At the ML-DFT (r2SCAN) level, Co4 In4 La3(110) in Immm shows a surface energy of 1.01 J/m².

According to ML-DFT (r2SCAN), Ni1 O4 Te1(010) in P2/c has a surface energy of 0.95 J/m².

At the ML-DFT (PBEsol) level, the (100) surface of RhTa8 in I4/mmm shows a surface energy of 2.94 J/m².

According to ML-r2SCAN+rVV10, Nb1 Zn1 Zr1(21-30) in P6_3/mmc has a surface energy of 2.26 J/m².

At the ML-DFT (PBEsol) level, N2 Rh5 Sc2 Ti1(111) in P4/mbm shows a surface energy of 2.12 J/m².

At the ML-DFT (r2SCAN) level, Sc1 Te1(10-11) in P-6m2 shows a surface energy of 0.75 J/m².

According to ML-DFT (r2SCAN), the (120) surface of Ag3Au13 in Amm2 has a surface energy of 0.94 J/m².

At the ML-r2SCAN+rVV10 level, In2 La6 N1 O1(100) in P1 shows a surface energy of 0.98 J/m².

According to ML-DFT (r2SCAN), As4 Cr6 Th1(101) in I4/mmm has a surface energy of 1.08 J/m².

According to ML-DFT (r2SCAN), K1 O4 W1(110) in Pbcn has a surface energy of 0.24 J/m².

At the ML-r2SCAN+U level, O3 Te1(10-10) in P6_3/m shows a surface energy of 0.51 J/m².

At the ML-DFT (r2SCAN) level, the (20-1) surface of Cs2Mg3F8 in C2/m shows a surface energy of 0.30 J/m².

At the ML-DFT (r2SCAN) level, Al1 Co6 Ti1(103) in P4/mmm shows a surface energy of 2.43 J/m².

At the ML-DFT (r2SCAN) level, Pt3 Rh1(10-11) in P6_3/mmc shows a surface energy of 1.94 J/m².

According to ML-DFT (r2SCAN), the (110) surface of CrRh2O6 in P42/mnm has a surface energy of 1.35 J/m².

According to ML-DFT (r2SCAN), Ge1 O5 Sc2(010) in Cc has a surface energy of 1.39 J/m².